Machine-learning estimates, not calculations

TiB(101) (Pnma)/CuPN2(100) (I-42d)
functional: ML-predicted r²SCAN+rVV10
remark: this method failed a lab check: work of separation
work of separation: 4.86 J/m²

Sb(0001) (R-3m)/SrGa4(101) (I4/mmm)
functional: ML-predicted r²SCAN+rVV10
work of separation: 0.71 J/m²

Fm-3m Ar(110) on F-43m ZnS(110)
functional: ML-predicted r²SCAN+rVV10
work of separation: 0.17 J/m²

TiPtGe(110) (F-43m)/LaYO3(100) (Pnma)
functional: ML-predicted r²SCAN+rVV10
work of separation: 2.56 J/m²

Gd2BiO2(103) (I4/mmm)/Ar(110) (Fm-3m)
functional: ML-predicted r²SCAN+rVV10
remark: this method failed a lab check: work of separation
work of separation: 0.16 J/m²

Rh(100) (Fm-3m)/CdS(100) (F-43m)
functional: ML-predicted r²SCAN+rVV10
remark: this method failed a lab check: work of separation
work of separation: 2.82 J/m²

Pd(111) on ThO2(110) (fluorite structure)
functional: ML-predicted r²SCAN+rVV10
remark: this method failed a lab check: a work of adhesion's change between two substrates
work of separation: 1.38 J/m²

AgInS2(101) (I-42d)/NbFeSb(110) (F-43m)
functional: ML-predicted r²SCAN+rVV10
work of separation: 1.77 J/m²

HfTe2(0001) (P-3m1)/RuO2(110) (P42/mnm)
functional: ML-predicted r²SCAN+rVV10
work of separation: 0.45 J/m²

Sr3Sn2O7(100) (Cmcm)/HfO2(001) (P42/nmc)
functional: ML-predicted r²SCAN+rVV10
work of separation: 0.93 J/m²

LaSb(100) (Fm-3m)/In(101) (I4/mmm)
functional: ML-predicted r²SCAN+rVV10
work of separation: 0.86 J/m²

Ba5Nb4O15(0001) (P-3m1)/GeO2(10-10) (P3121)
functional: ML-predicted r²SCAN+rVV10
work of separation: 0.95 J/m²